Estimates, from a fitted model

For each compound: ML-estimated formation enthalpy [eV atom⁻¹]; ML-estimated total thermal conductivity [W/(m K)]; ML-estimated bulk modulus B [GPa]; ML-estimated melting point T_m [K]
Mn13Si4 | -0.26, 13.8, 164, 1570
K2O2Zn | -1.6, 2.47, 48.4, 1115
O5ScSr2Tl | -2.7, 2.06, 107, 1823
Ni2Ti | -0.37, 14.5, 184, 1535
Fe9Ir (C2/m) | -0.04, 28.7, 159, 1694
NaHoCl4 (P-6) | -2.4, 1.11, 25.4, 847
HO5TaTi | -2.8, 2.55, 112, 1459
Br11MnRu3 | -0.58, 1.05, 15.7, 606